Surrogate-model predictions for possibly hypothetical materials (not simulated directly)

Within ML-r2SCAN, the (10-10) surface of VN (vanadium nitride) (space group P6_3/mmc) is found to have a surface energy σ of 2.32 J/m2.
The (010) surface of Sc3SbTe2 (space group Immm) was studied in ML-r²SCAN+rVV10, where its surface energy σ equals 0.59 J/m2.
The (11-21) surface of La2Zn3In21P18 (space group P-3) was studied in ML-r²SCAN+rVV10, where its surface energy σ equals 0.77 J/m2.
The (010) surface of Ag2Te3Zr (space group Cmc2_1) was studied in ML-r²SCAN+rVV10, where its surface energy σ equals 0.32 J/m2.